Surrogate-model predictions

With surrogate r2SCAN+rVV10, we obtain for cubic RuAl(110) deposited on orthorhombic SrCaSn(001) (remark: this method failed a lab check: work of separation) a work of separation of 1.96 J/m².
With surrogate r2SCAN+rVV10, we obtain for hexagonal Zr5Si3(10-10) deposited on cubic CsPbCl3(110) (remark: this method failed a lab check: work of separation) a work of separation of 1.94 J/m².
Calculations on hexagonal Tc(0001) deposited on hexagonal ZnS(0001)A [4H polytype] with surrogate r2SCAN+rVV10 (remark: this method failed a lab check: work of separation) yield a work of separation of 1.96 J/m².
Calculations on cubic Ni3Ge(111) deposited on orthorhombic NiSi(001) with surrogate r2SCAN+rVV10 yield a work of separation of 3.34 J/m².
With surrogate r2SCAN+rVV10, we obtain for rhombohedral SrCN2(01-12) deposited on orthorhombic MoO3(100) a work of separation of 0.53 J/m².
With surrogate r2SCAN+rVV10, we obtain for cubic CoAl(110) deposited on NaCl-type InTe(100) a work of separation of 1.45 J/m².
Calculations on Au(111) in contact with VN(110) with surrogate r2SCAN+rVV10 (remark: this method has passed no lab check, and failed one on pairs that react) yield a work of separation of 2.08 J/m².
With surrogate r2SCAN+rVV10, we obtain for cubic GeTe(100) deposited on cubic RbF(100) a work of separation of 0.22 J/m².